| crystal | space group | method | ε″(633 nm) |
|---|---|---|---|
| DyThSiWAu4 | Amm2 | ML-r2SCAN | 21.1 |
| rhombohedral IrLa3Te | R-3c, rhombohedral | ML-r2SCAN | 7.3 |
| orthorhombic Ba4Ga6InSn10Sr3 | Pmmm, orthorhombic | ML-r2SCAN | 21.2 |
| monoclinic As4La3 | P2/c, monoclinic | ML-r²SCAN+rVV10 | 11.7 |